Formula, Space group, Functional, Remark, Result
Mg14Ga4FeSi7Rh26, Amm2, ML-r2SCAN meta-GGA, -, enthalpy of formation -0.7 eV per atom
"a-ZnO–SiO2–HfO2 (65 mol% ZnO, 30 mol% SiO2, 5 mol% HfO2)", -, ML-r²SCAN+rVV10, a learned potential made the glass, Young modulus 87 GPa
NaAgSb2O6, Pn-3, ML-HSE06 hybrid DFT, -, estimated energy gap 1.7 eV
Y2Pt3AgSn4, P-4m2, ML-r2SCAN meta-GGA, -, estimated energy gap 0.0 eV
amorphous Si45As14Te41, -, ML-r²SCAN with HSE06's shift, a learned potential made the glass; this method failed a lab check, estimated E_Tauc 1.1 eV
a-ZrO2-TiO2 (molar ratio 54:46), -, ML-r²SCAN with HSE06's shift, a learned potential made the glass; this method failed a lab check, estimated E_Tauc 4.2 eV
La5RhSn2, Pbam, ML-r2SCAN meta-GGA, -, free-carrier plasma frequency 1.8 eV
Rb12PbIr3F28, Immm, ML-HSE06 hybrid DFT, -, estimated energy gap 1.6 eV
"a-Al2O3–P2O5–TiO2–B2O3 (34.2 mol% Al2O3, 21.7 mol% P2O5, 33.3 mol% TiO2, 10.8 mol% B2O3)", -, ML-r²SCAN+rVV10, a learned potential made the glass, Young modulus 84 GPa
YI3, P-62m, ML-r²SCAN+rVV10, without LO-TO splitting, highest optical phonon frequency at Γ 182 cm^-1
Al8SbAs7, P3m1, ML-HSE06 hybrid DFT, -, estimated energy gap 1.5 eV
(10-1)-oriented Ag2TiO3 surface, C2/m, ML-r2SCAN meta-GGA, -, specific surface energy 0.6 J/m^2